Surrogate-model predictions for possibly hypothetical materials.

Calculations on tetragonal yttrium rhodium silicide (YRh2Si2) (space group I4/mmm) with ML-r2SCAN meta-GGA yield an elastic constant (C66) of 136.0 GPa.

With ML-r2SCAN meta-GGA, we obtain for tetragonal Nb5MnTi4 intermetallic (space group P4/mmm) an elastic constant (C66) of 34.2 GPa.

With ML-r²SCAN+rVV10, we obtain for monoclinic C14F12N2Se6Mg (space group C2/c) an elastic constant (C66) of 8.1 GPa.

Calculations on tetragonal Sr2ZnIn4Ga3 intermetallic (space group P-4m2) with ML-r2SCAN meta-GGA yield an elastic constant (C66) of 24.2 GPa.

With ML-r²SCAN+rVV10, we obtain for C8H10Br2MnI4O2 (space group C2/c) an elastic constant (C66) of 5.6 GPa.

Calculations on AgLaGeS3 (space group Cmc21) with ML-r2SCAN meta-GGA yield an elastic constant (C66) of 22.8 GPa.

Calculations on orthorhombic Sr2Mg5In5 intermetallic (space group Pmmm) with ML-r2SCAN meta-GGA yield an elastic constant (C66) of 24.8 GPa.

With ML-r2SCAN meta-GGA, we obtain for orthorhombic Ti5Zr intermetallic (space group Pmc21) an elastic constant (C66) of 46.1 GPa.

With ML-r2SCAN meta-GGA, we obtain for orthorhombic ScMn5Al7 intermetallic (space group Imm2) an elastic constant (C66) of 68.0 GPa.

Calculations on orthorhombic hafnium tantalum platinum carbide (Hf6Ta10Pt2C15) (space group Cmmm) with ML-r2SCAN meta-GGA yield an elastic constant (C66) of 164.4 GPa.

Calculations on monoclinic Ni2In9 intermetallic (space group P2/m) with ML-r2SCAN meta-GGA yield an elastic constant (C66) of 22.8 GPa.

Calculations on tetragonal calcium magnesium rhodium germanide (CaMgRhGe2) (space group I-4m2) with ML-r2SCAN meta-GGA yield an elastic constant (C66) of 40.1 GPa.

Calculations on orthorhombic strontium platinum oxide (Sr2PtO3) (space group Immm) with ML-r2SCAN meta-GGA yield an elastic constant (C66) of 39.8 GPa.

With ML-r²SCAN+U, we obtain for tetragonal barium neptunium manganese oxide (BaNpMnO4) (space group I4mm) an elastic constant (C66) of 57.1 GPa.

With ML-r2SCAN meta-GGA, we obtain for monoclinic lutetium hafnium oxide (Lu2Hf4O11) (space group C2/c) an elastic constant (C66) of 78.6 GPa.

Calculations on tetragonal Ca2Ir4SnGa3 intermetallic (space group P-4m2) with ML-r2SCAN meta-GGA yield an elastic constant (C66) of 43.1 GPa.

With ML-r2SCAN meta-GGA, we obtain for orthorhombic vanadium aluminum germanide (V12AlGe3) (space group Pmmm) an elastic constant (C66) of 61.6 GPa.

With ML-r²SCAN+rVV10, we obtain for monoclinic C13H9CoNO5 (space group C2/c) an elastic constant (C66) of 11.4 GPa.

With ML-r2SCAN meta-GGA, we obtain for orthorhombic Ca6CGa5 (space group Cmmm) an elastic constant (C66) of 17.9 GPa.

With ML-r²SCAN+rVV10, we obtain for C6H4BrZnBiO2 (space group C2/c) an elastic constant (C66) of 7.3 GPa.

With ML-r2SCAN meta-GGA, we obtain for tetragonal Ga2Fe4Ag3Pt6 intermetallic (space group P4/mbm) an elastic constant (C66) of 50.6 GPa.

With ML-r2SCAN meta-GGA, we obtain for tetragonal LaZr4Zn5 intermetallic (space group P4/mmm) an elastic constant (C66) of 71.7 GPa.

With ML-r2SCAN meta-GGA, we obtain for tetragonal palladium indium phosphide (Pd5InP) (space group P4/mmm) an elastic constant (C66) of 97.6 GPa.

With ML-r²SCAN+rVV10, we obtain for orthorhombic indium gallium aluminum antimonide (InGaAlSb3) (space group Imm2) an elastic constant (C66) of 20.1 GPa.

With ML-r²SCAN+rVV10, we obtain for monoclinic barium beryllium aluminum arsenide (BaBe2Al2As4) (space group C2/m) an elastic constant (C66) of 34.0 GPa.

Calculations on monoclinic ordered GeBr1.5Cl0.5 (space group C2/m) with ML-r²SCAN+rVV10 yield an elastic constant (C66) of 11.3 GPa.

Calculations on tetragonal potassium cobalt phosphide (KCo2P2) (space group I4/mmm) with ML-r2SCAN meta-GGA yield an elastic constant (C66) of 86.8 GPa.

Calculations on orthorhombic GeNI (space group Pmmn) with ML-r²SCAN+rVV10 yield an elastic constant (C66) of 64.2 GPa.

With ML-r2SCAN meta-GGA, we obtain for orthorhombic plutonium rhodium silicide (PuRhSi4) (space group Cmmm) an elastic constant (C66) of 82.1 GPa.

With ML-r²SCAN+U, we obtain for monoclinic manganese metagermanate (space group C2/c) an elastic constant (C66) of 49.4 GPa.

Calculations on triclinic Ba4SrPdPt intermetallic (space group P1) with ML-r2SCAN meta-GGA yield an elastic constant (C66) of 7.8 GPa.

Calculations on orthorhombic NiScBO4 (space group Imma) with ML-r2SCAN meta-GGA yield an elastic constant (C66) of 79.4 GPa.